Properties predicted by machine learning (not first-principles results)

## CuGaMoO5 (Pbca, No. 61), molybdenum vacancy migration, ion charge: 3, path: the easiest
ML-r2SCAN on a learned potential's paths results
barrier height for migration: 2.08 eV

## Cs2SSe2Sn (C2/m, No. 12), selenium vacancy migration, ion charge: 2, path: the easiest
ML-r2SCAN+rVV10 on a learned potential's paths results
barrier height for migration: 0.57 eV

## AlB2CoO6 (C2/c, No. 15), cobalt vacancy migration, ion charge: 2, path: the easiest
ML-HSE06 on a learned potential's paths results
barrier height for migration: 3.01 eV

## Ag3O4V (C2, No. 5), silver vacancy migration, ion charge: 3, path: the easiest
ML-HSE06 on a learned potential's paths results
barrier height for migration: 0.20 eV

## Al2As2CaO7 (R32, No. 155), oxygen vacancy migration, ion charge: -2, path: the easiest
ML-HSE06 on a learned potential's paths results
barrier height for migration: 0.85 eV

## Rb14Mn2O9 (P-3), Rb migration by the vacancy mechanism, charge: 1, path: the easiest
ML-r2SCAN+U on a learned potential's paths results
barrier height for migration: 0.52 eV

## SrSnS2 (R-3m), Sn migration by the vacancy mechanism, charge: 2, path: the easiest
ML-HSE06 on a learned potential's paths results
barrier height for migration: 1.42 eV

## SrMoO4 (I41/a), Sr migration by the interstitial mechanism, charge: 2, path: the easiest
ML-HSE06 on a learned potential's paths results
barrier height for migration: 0.37 eV

## Fe4GeSi (P3m1, No. 156), silicon vacancy migration, path: the easiest
ML-r2SCAN on a learned potential's paths results
barrier height for migration: 0.98 eV

## O38Sr8TeZr14 (C2/c, No. 15), Sr_{i} diffusion, ion charge: 2, path: the easiest
ML-HSE06 on a learned potential's paths results
barrier height for migration: 1.75 eV

## Na2O (P4_32_12, No. 96), Na_{i} diffusion, ion charge: 1, path: the easiest
ML-HSE06 on a learned potential's paths results
barrier height for migration: 0.09 eV

## MnO4Sr2 (I4_1/acd, No. 142), Sr_{i} diffusion, ion charge: 2, path: the easiest
ML-r2SCAN+U on a learned potential's paths results
barrier height for migration: 1.00 eV